CaIrF5 [C2/c, No. 15]; ML-r²SCAN; conduction-band effective mass 1.96 m_e
BPH6 [Pnma]; ML-r2SCAN+rVV10; conduction-band effective mass 0.98 m_e
RbGdMo2O8 [C2/c]; ML-r²SCAN; conduction-band effective mass 4.5 m_e
Ba2CdTe3O9 [Pnma, No. 62]; ML-r2SCAN+rVV10; conduction-band effective mass 2.08 m_e
Rb2PbHgO4 [C2]; ML-r²SCAN; conduction-band effective mass 0.58 m_e
Cs3CdCl5 [I4/mcm, No. 140]; ML-r2SCAN+rVV10; conduction-band effective mass 0.56 m_e
YTm2Te4AsO15 [C2/c, No. 15]; ML-r²SCAN; conduction-band effective mass 1.00 m_e
RbNaLaVO5 [P4/nmm, No. 129]; ML-r²SCAN; conduction-band effective mass 3.5 m_e
C5H5Cl2B3 [Iba2, No. 45]; ML-r2SCAN+rVV10; conduction-band effective mass 3.0 m_e
La2AuInSe5 [Cmc21, No. 36]; ML-r2SCAN+rVV10; conduction-band effective mass 0.276 m_e
Li15Ca2Mg2Al3S16 [Pmn21, No. 31]; ML-r²SCAN; conduction-band effective mass 0.65 m_e
TlNiInI6 [P4/nbm, No. 125]; ML-r2SCAN+rVV10; conduction-band effective mass 3.2 m_e
C11H22INO2 [P21]; ML-r2SCAN+rVV10; conduction-band effective mass 4.4 m_e
Be4SiN4 [P43]; ML-r²SCAN; conduction-band effective mass 0.50 m_e
K3PaSn2S6 [C2/m, No. 12]; ML-r2SCAN+rVV10; conduction-band effective mass 21.5 m_e
HgThV2O8 [I-4m2, No. 119]; ML-r²SCAN; conduction-band effective mass 1.32 m_e
Al2Si2O7 [C2/m]; ML-r²SCAN; conduction-band effective mass 0.45 m_e
BaGe2PN5 [Pna21]; ML-r2SCAN+rVV10; conduction-band effective mass 0.53 m_e
Sr2AtCl3 [Pm, No. 6]; ML-r2SCAN+U+rVV10; conduction-band effective mass 0.39 m_e
SrSn4Se6 [P1, No. 1]; ML-r2SCAN+rVV10; conduction-band effective mass 0.48 m_e
WTeS6 [R-3, No. 148]; ML-r²SCAN; conduction-band effective mass 0.43 m_e
Bi2MnCl8 [C2/m, No. 12]; ML-r2SCAN+U+rVV10; conduction-band effective mass 0.88 m_e
NaCuZrSe3 [P21/m, No. 11]; ML-r²SCAN; conduction-band effective mass 0.70 m_e
La3Pu3Ni5Bi2O23 [C2/c, No. 15]; ML-r2SCAN+U; conduction-band effective mass 12.9 m_e
KLi4CoMo4O11 [P-421m, No. 113]; ML-r2SCAN+U; conduction-band effective mass 4.9 m_e
Sr11CaBi4MoO9 [P-1, No. 2]; ML-r²SCAN; conduction-band effective mass 2.39 m_e
perovskite praseodymium scandium oxide; ML-r2SCAN+rVV10; conduction-band effective mass 1.50 m_e
Nd2W4O11 [C2/c]; ML-r²SCAN; conduction-band effective mass 4.8 m_e
CaMg2Ag3Sb3 [P1, No. 1]; ML-r²SCAN; conduction-band effective mass 0.30 m_e
PdUO4 [C2/c, No. 15]; ML-r²SCAN; conduction-band effective mass 5.9 m_e
KMnZn4Sn4As6P3 [Cc]; ML-r2SCAN+rVV10; conduction-band effective mass 0.118 m_e
disodium tetrachloromercurate [Cmmm, No. 65]; ML-r2SCAN+rVV10; conduction-band effective mass 0.55 m_e